Compound; Symmetry; System; Method; Remark; Result
melt-quenched amorphous Ge20As17Se26S37; -; -; an ML model of a learned potential; -; density 3.26 g cm⁻³
BiSbO4; Pnna; substitutional Pb impurity at the Bi site; an ML model of the study of a defect (r2SCAN, against HSE06's band edges); further charges may be stable; defect formation energy at mid-gap under the most favorable growth conditions 0.62 eV
KI2O4F7 homobilayer; -; -; ML-r2SCAN+rVV10; this method failed a lab check; separation work 0.315 J m-2
monoclinic double perovskite Sr2ScNbO6; -; neutral vacant O site, O-rich growth conditions; ML-r2SCAN meta-GGA; -; formation energy 6.76 eV